{"formula": "Te5PdPt12", "sg": "Cc", "case": "(33-1) surface", "xc": "ML-DFT-r2SCAN", "adsorption energy of O by r2SCAN [eV]": 1.52}
{"formula": "amorphous S56W44", "xc": "ML-r2SCAN+rVV10", "remark": "a learned potential made the glass", "formation energy [eV/atom]": -0.44}
{"formula": "NbNi3 on AlSb(001)", "xc": "ML-DFT-r2SCAN", "interface energy [J/m²]": 0.65}
{"formula": "NbRb2Se3", "sg": "P-1, triclinic", "xc": "ML-DFT-r2SCAN", "electronic permittivity by r2SCAN": 4.26}
{"formula": "Bi2AuSr2", "sg": "C2/m, monoclinic", "case": "(131) surface plane", "xc": "an ML model of the study of adsorption in HSE06 (starting from r2SCAN's structures)", "adsorption energy of Cl by HSE06 [eV]": -1.80}
{"formula": "amorphous Mg44Hf29Fe27 oxide", "xc": "ML-r2SCAN+rVV10", "remark": "a learned potential made the glass", "formation energy [eV/atom]": -3.01}
{"formula": "Ag3TaBa3", "sg": "C2/m, monoclinic", "xc": "ML-DFT-r2SCAN", "bulk modulus [GPa]": 26.2}
{"formula": "NbZn3 on AlGaN2(10-10)", "xc": "ML-r2SCAN with HSE06 band edges", "remark": "this method failed a lab check", "electron barrier [eV]": 1.94}
{"formula": "GaP0.3125Sb0.6875/ZnSe on GaAs(110)", "xc": "ML-HSE06 with spin–orbit coupling", "remark": "this method failed a lab check", "hole barrier from the first layer into the second [eV]": 1.72}
{"formula": "monolayer BiOCl on VN(100)", "xc": "ML-r2SCAN+rVV10 with HSE06 band edges", "remark": "this method failed a lab check", "electron barrier [eV]": -0.39}
{"formula": "Ga2CuAsS2", "sg": "I-4m2, tetragonal", "case": "V_As", "xc": "ML-DFT-HSE06", "remark": "further charges may be stable", "transition level above valence band (0/-1) [eV]": 0.72}
{"formula": "Tc3Ta", "sg": "P3m1, trigonal", "case": "(0001) surface plane", "xc": "ML-DFT-r2SCAN", "surface energy [J/m²]": 2.76}
{"formula": "NiB on ZnSe(001)", "xc": "ML-r2SCAN with HSE06 band edges", "remark": "this method failed a lab check", "electron barrier [eV]": 1.09}
{"formula": "amorphous Zr37Si24Al20B19 oxide", "xc": "ML-r2SCAN+rVV10", "remark": "a learned potential made the glass", "formation energy [eV/atom]": -3.18}
{"formula": "V3TiS4", "sg": "Fm-3m, cubic", "xc": "ML-DFT-PBEsol", "shear modulus [GPa]": 78}
{"formula": "interface of In0.375Ga0.625As0.1875P0.8125 with AlAs on a (001) GaP substrate", "xc": "ML-HSE06 with spin–orbit coupling", "remark": "this method failed a lab check", "electron barrier from the first layer into the second [eV]": -0.38}
{"formula": "ZrHf7N8", "sg": "Fm-3m", "case": "Hf and Zr on each other's sites, charge: 0", "xc": "ML-DFT-r2SCAN", "energy to exchange two nearby atoms [eV]": -0.16}
{"formula": "PtPd3", "sg": "I4/mmm, tetragonal", "case": "(111) surface plane", "xc": "ML-DFT-r2SCAN", "work function [eV]": 5.02}
{"formula": "Sn2In2Pd", "sg": "I41/amd, tetragonal", "xc": "ML-DFT-r2SCAN", "resistivity at 300 K [μΩ cm]": 23.9}
{"formula": "CuLa3Sb5", "sg": "P63/mcm, hexagonal", "case": "(10-10) surface plane", "xc": "ML-r2SCAN+rVV10", "work function [eV]": 3.69}
{"formula": "Sn5AgPt4", "sg": "Cmcm, orthorhombic", "case": "(010) surface plane", "xc": "ML-DFT-r2SCAN", "surface energy [J/m²]": 0.91}
{"formula": "Bi solute in Ru at 400 K", "xc": "ML-DFT-r2SCAN", "free energy of segregation to grain boundaries [eV]": -1.08}
{"formula": "Ga4Tl3RbTe6Se2", "sg": "P-1, triclinic", "case": "evaluated at temperature T = 300 K", "xc": "ML-r2SCAN+rVV10", "isotopically pure lattice thermal conductivity [W/(m K)]": 0.282}
{"formula": "Al2Zr3Si2", "sg": "Immm, orthorhombic", "case": "(101) surface plane", "xc": "ML-DFT-r2SCAN", "surface energy [J/m²]": 1.72}